These calculated values have been blurred a little, so none is exact.

The complex binding energy for neutral defects (energy released on pairing) for Ge on Si's site next to a vacancy of O in α-quartz SiO2 (P3221), according to approximate HSE06, is about 1.7 eV.
Approximate HSE06 puts the complex binding energy for neutral defects (energy released on pairing) for Ge substituting for Al neighboring Mg substituting for Al in alpha-Al2O3 at about 6.20 eV.
Q: What is the approximate HSE06 complex binding energy for neutral defects (energy released on pairing) for Ga substituting for Si neighboring a Si vacancy defect in 4H-SiC (P63mc) (remark: Ga_Si–v_Si(0) can rearrange into a lower defect; Ga_Si–v_Si can rearrange into a lower defect; v_Si can rearrange into a lower defect)? A: about 0.27 eV.
Result for a Bi substitutional neighboring a Bi substitutional in diamond-cubic Ge (Fd-3m), approximate HSE06 level, complex binding energy for neutral defects (energy released on pairing): 0.74 eV.
The approximate HSE06 complex binding energy for neutral defects (energy released on pairing) for Y substituting for Ca neighboring a F interstitial in CaF2 (Fm-3m) is about 7.65 eV.
In approximate HSE06, the complex binding energy for neutral defects (energy released on pairing) associated with Be substituting for B neighboring Si substituting for B in c-BAs is 2.32 eV.
With exchange and correlation described by approximate HSE06, the complex binding energy for neutral defects (energy released on pairing) for As on Ga's site next to N on As's site in zinc-blende GaAs (F-43m) is 1.3 eV.
The entry for Bi on Si's site next to Te on Si's site in diamond cubic Si (Fd-3m) records the approximate HSE06 complex binding energy for neutral defects (energy released on pairing) as 0.38 eV.
Next is Sb substituting for Ge neighboring H at an interstitial site in rutile GeO2 (P42/mnm), where approximate HSE06 puts the complex binding energy for neutral defects (energy released on pairing) at -0.89 eV.
The short answer is that the approximate HSE06 complex binding energy for neutral defects (energy released on pairing) for C substituting for O neighboring Sn substituting for Ga in monoclinic Ga2O3 is about 1.2 eV.
Evaluating the complex binding energy for neutral defects (energy released on pairing) for C substituting for Ga neighboring Sn substituting for Ga in wurtzite GaN (P63mc) with approximate HSE06 gives 1.16 eV.
The approximate HSE06 complex binding energy for neutral defects (energy released on pairing) for Ag substituting for Zn neighboring a Zn interstitial in B4 ZnO is 3.22 eV.
